# Neural-network predictions for real and hypothetical materials (not first-principles results)

ML-r2SCAN+rVV10 gives C12H21FO3Sn2 (P-1) a cohesive energy with SOC of 4.38 eV atom⁻¹. ML-DFT-r2SCAN gives Pd5Si2 (C2/m) a cohesive energy with SOC of 4.85 eV atom⁻¹. ML-DFT-r2SCAN predicts that P5Pt5In (P-1) has a cohesive energy with SOC of 4.63 eV atom⁻¹. ML-DFT-r2SCAN gives FeIrIn (P4/nmm) a cohesive energy with SOC of 4.55 eV atom⁻¹. ML-r2SCAN+rVV10 predicts that LiSc2GeSb3Se3S6 (P-1) has a cohesive energy with SOC of 4.01 eV atom⁻¹. ML-DFT-r2SCAN predicts that Ag5AuSc2 (Pbam) has a cohesive energy with SOC of 3.56 eV atom⁻¹. ML-r2SCAN+rVV10 gives TlGa3Cl8 (C2/m) a cohesive energy with SOC of 2.97 eV atom⁻¹. ML-r2SCAN+rVV10 gives Cs5LaTe6 (F-43m) a cohesive energy with SOC of 3.02 eV atom⁻¹. ML-DFT-r2SCAN predicts that Ba2AgSi3 (P4mm) has a cohesive energy with SOC of 3.92 eV atom⁻¹. ML-DFT-r2SCAN gives CaMoPd4 (P6/mmm) a cohesive energy with SOC of 4.33 eV atom⁻¹. ML-r2SCAN+rVV10 gives Cs4Au2SbAs (Amm2) a cohesive energy with SOC of 2.68 eV atom⁻¹. ML-DFT-r2SCAN predicts that MgAu3Mn (Immm) has a cohesive energy with SOC of 3.56 eV atom⁻¹. ML-r2SCAN+rVV10 predicts that CaRhSn (P4/nmm) has a cohesive energy with SOC of 4.40 eV atom⁻¹. ML-DFT-r2SCAN predicts that LaPdTl (P-62m) has a cohesive energy with SOC of 3.96 eV atom⁻¹. ML-DFT-r2SCAN gives WCr4Y5 (P4/mmm) a cohesive energy with SOC of 4.07 eV atom⁻¹. ML-r2SCAN+rVV10 predicts that ZnInAlTe2S2 (P1) has a cohesive energy with SOC of 3.37 eV atom⁻¹. ML-r2SCAN+rVV10 predicts that Y3InAs2Te2 (P4/mmm) has a cohesive energy with SOC of 4.69 eV atom⁻¹. ML-DFT-r2SCAN gives La3Pd6Bi5 (Immm) a cohesive energy with SOC of 3.98 eV atom⁻¹. ML-DFT-r2SCAN predicts that Pd4Al2Si (P-1) has a cohesive energy with SOC of 4.79 eV atom⁻¹. ML-r2SCAN+rVV10 predicts that PtS2Cl (C2/m) has a cohesive energy with SOC of 3.69 eV atom⁻¹. ML-r2SCAN+rVV10 gives La10GaSb2Te3S3I (P4/nmm) a cohesive energy with SOC of 5.14 eV atom⁻¹. ML-DFT-r2SCAN predicts that La2Rh4BiAs3 (P-4m2) has a cohesive energy with SOC of 4.77 eV atom⁻¹. ML-DFT-r2SCAN gives Al2TlSn (P-3) a cohesive energy with SOC of 2.77 eV atom⁻¹. ML-DFT-r2SCAN gives La6CoAu2Sb (P2_1/c) a cohesive energy with SOC of 4.40 eV atom⁻¹. ML-DFT-r2SCAN predicts that Zr3As4Al2 (C2/m) has a cohesive energy with SOC of 4.80 eV atom⁻¹. ML-DFT-r2SCAN predicts that Ac2MoN4 (C2/m) has a cohesive energy with SOC of 5.81 eV atom⁻¹. ML-DFT-r2SCAN gives Mn2Fe2Hg5W6C4 (I4mm) a cohesive energy with SOC of 4.86 eV atom⁻¹. ML-DFT-r2SCAN predicts that MgSiTeO6 (P-31c) has a cohesive energy with SOC of 4.99 eV atom⁻¹. ML-DFT-r2SCAN predicts that GdBiO3 (P21/m) has a cohesive energy with SOC of 5.24 eV atom⁻¹. ML-r2SCAN+rVV10 predicts that MnHg8As7P8 (Cm) has a cohesive energy with SOC of 2.43 eV atom⁻¹. ML-r2SCAN+rVV10 predicts that BaIn2P2 (P6_3/mmc) has a cohesive energy with SOC of 3.67 eV atom⁻¹. ML-DFT-r2SCAN predicts that Y2CuGa4 (Amm2) has a cohesive energy with SOC of 3.96 eV atom⁻¹.